Values estimated by a neural network for real and hypothetical materials (not simulated directly):

When ordered Cd₀.₈Zn₀.₂Se (space group R3m) (absolute temperature 300 K) is calculated with ML-r2SCAN, the isotopically pure lattice thermal conductivity is 4.5 W/(m K).